Output of a DFT surrogate for known or invented materials.

Calculations on amorphous Hf63Zr26Si11 oxide with ML-r2SCAN (remark: a learned potential made the glass) yield a low-frequency dielectric constant of 18.3.
Calculations on amorphous Zn₀.₄₁Ga₀.₃₃In₀.₁₈Al₀.₀₈O₁.₂₉ with ML-r2SCAN (remark: a learned potential made the glass) yield a low-frequency dielectric constant of 12.5.